Estimated by a model fitted to DFT

Formula & Space group & System & Method & Result \\
\hline
wurtzite AlN & P63mc & Hf on Al's site next to interstitial Na & ML-predicted hybrid DFT (HSE06) & binding energy of the complex for $\mathrm{Hf_{Al}}^{0}$ + $\mathrm{Na_{i}}^{+}$ ⇌ ($\mathrm{Hf_{Al}}$-$\mathrm{Na_{i}}$)$^{+}$ (positive if bound) 0.41 eV \\
C-type O$_{3}$Y$_{2}$ & - & complex of a Ti dopant on an Y site and a Mg dopant on an Y site & estimated hybrid DFT (HSE06) & binding energy of the complex for $\mathrm{Mg_{Y}}^{0}$ + $\mathrm{Ti_{Y}}^{+}$ ⇌ ($\mathrm{Mg_{Y}}$-$\mathrm{Ti_{Y}}$)$^{+}$ (positive if bound) 0.38 eV \\
zinc-blende GaAs & F-43m & Ta on Ga's site next to interstitial Ni & ML-estimated hybrid DFT (HSE06) & binding energy of the complex for $\mathrm{Ta_{Ga}}^{0}$ + $\mathrm{Ni_{i}}^{0}$ ⇌ ($\mathrm{Ta_{Ga}}$-$\mathrm{Ni_{i}}$)$^{0}$ (positive if bound) 0.29 eV \\
2H-MoS2 & P63/mmc & F on S's site next to interstitial Cl & ML-hybrid DFT (HSE06) & binding energy of the complex for $\mathrm{F_{S}}^{+}$ + $\mathrm{Cl_{i}}^{+}$ ⇌ ($\mathrm{F_{S}}$-$\mathrm{Cl_{i}}$)$^{2+}$ (positive if bound) 0.21 eV \\
monoclinic HfO$_{2}$ & P2$_{1}$/c & complex of C in an interstitial position and a Nb dopant on a Hf site & surrogate hybrid DFT (HSE06) & binding energy of the complex for $\mathrm{Nb_{Hf}}^{+}$ + $\mathrm{C_{i}}^{2-}$ ⇌ ($\mathrm{Nb_{Hf}}$-$\mathrm{C_{i}}$)$^{-}$ (positive if bound) 1.5 eV \\
BN & F-43m & C on B's site next to interstitial Mn & ML-predicted hybrid DFT (HSE06) & binding energy of the complex for $\mathrm{C_{B}}^{0}$ + $\mathrm{Mn_{i}}^{0}$ ⇌ ($\mathrm{C_{B}}$-$\mathrm{Mn_{i}}$)$^{0}$ (positive if bound) 2.85 eV \\
diamond-cubic Ge & Fd-3m & O on Ge's site next to S on Ge's site & ML-hybrid DFT (HSE06) & binding energy of the complex for Fermi level at the valence band maximum (positive if bound) 1.78 eV \\
rutile O$_{2}$Sn & - & complex of a Si dopant on a Sn site and an In dopant on a Sn site & surrogate hybrid DFT (HSE06) & binding energy of the complex for $\mathrm{In_{Sn}}^{0}$ + $\mathrm{Si_{Sn}}^{0}$ ⇌ ($\mathrm{In_{Sn}}$-$\mathrm{Si_{Sn}}$)$^{0}$ (positive if bound) 0.72 eV \\
GaN & - & complex of a Re dopant on a Ga site and an Al dopant on a Ga site & estimated hybrid DFT (HSE06) & binding energy of the complex for Fermi level at the conduction band minimum (positive if bound) 0.02 eV \\
β-N$_{4}$Si$_{3}$ & - & complex of C in an interstitial position and a Ti dopant on a Si site & ML-predicted hybrid DFT (HSE06) & binding energy of the complex for neutral defects (positive if bound) 0.83 eV \\
sapphire (Al$_{2}$O$_{3}$) & - & complex of Li in an interstitial position and a F dopant on an O site & surrogate hybrid DFT (HSE06) & binding energy of the complex for Fermi level in the middle of the gap (positive if bound) -0.42 eV \\
quartz (O$_{2}$Si) & P3$_{2}$21 & complex of Na in an interstitial position and a F dopant on an O site & ML-hybrid DFT (HSE06) & binding energy of the complex for $\mathrm{F_{O}}^{+}$ + $\mathrm{Na_{i}}^{+}$ ⇌ ($\mathrm{F_{O}}$-$\mathrm{Na_{i}}$)$^{2+}$ (positive if bound) -1.07 eV \\
OZn & - & complex of a K dopant on a Zn site and a Ga dopant on a Zn site & ML-hybrid DFT (HSE06) & binding energy of the complex for Fermi level at the valence band maximum (positive if bound) 0.19 eV \\
cubic AsB & - & complex of a Zn dopant on a B site and a Si dopant on an As site & ML-predicted hybrid DFT (HSE06) & binding energy of the complex for neutral defects (positive if bound) 1.11 eV \\
monoclinic O$_{2}$Zr & - & complex of a Nb dopant on a Zr site and a Na dopant on a Zr site & ML-estimated hybrid DFT (HSE06) & binding energy of the complex for Fermi level in the middle of the gap (positive if bound) 0.84 eV \\
monoclinic GaInO$_{4}$Zn & P2/m & complex of a Nb dopant on a Ga site and a Mg dopant on a Ga site, an ordered alloy & ML-predicted hybrid DFT (HSE06) & binding energy of the complex for $\mathrm{Mg_{Ga}}^{-}$ + $\mathrm{Nb_{Ga}}^{2+}$ ⇌ ($\mathrm{Mg_{Ga}}$-$\mathrm{Nb_{Ga}}$)$^{+}$ (positive if bound) 0.88 eV \\
beta-Ga$_{2}$O$_{3}$ & - & complex of Cl in an interstitial position and a Sn dopant on a Ga site & ML-hybrid DFT (HSE06) & binding energy of the complex for Fermi level in the middle of the gap (positive if bound) -0.5 eV \\
cubic O$_{3}$Sc$_{2}$ & - & complex of vanadium in an interstitial position and a Ga dopant on a Sc site & surrogate hybrid DFT (HSE06) & binding energy of the complex for $\mathrm{Ga_{Sc}}^{0}$ + $\mathrm{vanadium_{i}}^{3+}$ ⇌ ($\mathrm{Ga_{Sc}}$-$\mathrm{vanadium_{i}}$)$^{3+}$ (positive if bound) 0.64 eV \\
α-quartz GeO$_{2}$ & P3$_{1}$21 & complex of Ni in an interstitial position and Ge on the O site & ML-estimated hybrid DFT (HSE06) & binding energy of the complex for $\mathrm{Ge_{O}}^{+}$ + $\mathrm{Ni_{i}}^{+}$ ⇌ ($\mathrm{Ge_{O}}$-$\mathrm{Ni_{i}}$)$^{2+}$ (positive if bound) 1.69 eV \\
diamond (C) & - & complex of interstitial C and a W substitutional & ML-predicted hybrid DFT (HSE06) & binding energy of the complex for $\mathrm{W_{C}}^{2+}$ + $\mathrm{C_{i}}^{0}$ ⇌ ($\mathrm{W_{C}}$-$\mathrm{C_{i}}$)$^{2+}$ (positive if bound) 2.16 eV \\
zinc-blende GeSi & - & complex of a vacant Ge site and a Sn dopant on a Ge site, an ordered alloy & ML-predicted hybrid DFT (HSE06) & binding energy of the complex for $\mathrm{Sn_{Ge}}^{0}$ + $\mathrm{Va_{Ge}}^{0}$ ⇌ ($\mathrm{Sn_{Ge}}$-$\mathrm{Va_{Ge}}$)$^{0}$ (positive if bound) 0.46 eV \\
rhombohedral AlLaO$_{3}$ & R-3c & complex of a vacant La site and a Na dopant on an Al site & surrogate hybrid DFT (HSE06) & binding energy of the complex for $\mathrm{Na_{Al}}^{0}$ + $\mathrm{Va_{La}}^{-}$ ⇌ ($\mathrm{Na_{Al}}$-$\mathrm{Va_{La}}$)$^{-}$ (positive if bound) 1.86 eV \\
zinc-blende InP & F-43m & Cd on In's site next to Re on In's site & surrogate hybrid DFT (HSE06) & binding energy of the complex for neutral defects (positive if bound) 1.39 eV \\
Si & - & complex of vanadium in an interstitial position and Ni in an interstitial position & ML-hybrid DFT (HSE06) & binding energy of the complex for neutral defects (positive if bound) 0.42 eV \\